Estimates, from a fitted model

For each compound: ML-estimated thermal conductivity [W/(m K)]; ML-estimated enthalpy of formation [eV/atom]; ML-estimated melting temperature [K]; ML-estimated volume per atom [Å³]; ML-estimated bulk modulus [GPa]
Cu<sub>0.68</sub>Ag<sub>0.3</sub>Bi<sub>0.03</sub>In<sub>0.97</sub>Te<sub>2</sub> = 1.6 -0.31 979 30.6 39.8
K<sub>3</sub>YbSe<sub>3</sub>O<sub>12</sub> = 1.6 -1.7 990 16.52 33.0
Ba<sub>3</sub>Ir<sub>2</sub>O<sub>7</sub> = 2.3 -2.1 1730 15.32 122
LiY<sub>0.43</sub>Lu<sub>0.57</sub>F<sub>4</sub> = 4.1 -4.0 1140 11.77 85
RbTe<sub>3</sub>Tl<sub>5</sub> (P4<sub>2</sub>/mnm) = 0.41 -0.45 844 34.8 19.9
Ca<sub>3</sub>BAsO<sub>7</sub> = 2.1 -2.9 1764 12.64 93
KCdBi (P4/nmm) = 1.3 -0.36 802 34.3 22.1
BaSiBi<sub>2</sub> = 1.9 -0.49 1023 34.6 37.4
BClTe = 4.0 -0.38 580 26.5 14.7
Mn<sub>2.95</sub>Mg<sub>0.05</sub>Si<sub>2</sub>Te<sub>6</sub> = 1.7 -0.37 1022 27.6 27.3
K2HgGeTe4 = 0.55 -0.60 889 33.1 17.9
Mn<sub>5</sub>Pb<sub>3</sub> = 5.5 0.04 1098 19.31 47.8
KMgTe = 3.2 -1.0 1151 32.9 22.3
W0.0184Nb0.9016As = 10 -0.72 2106 17.40 176
As<sub>2</sub>H<sub>5</sub>C<sub>5</sub> = 3.5 0.25 423 12.98 8.2
Y<sub>3</sub>Sc<sub>5</sub>O<sub>12</sub> = 6.3 -3.9 2485 12.38 173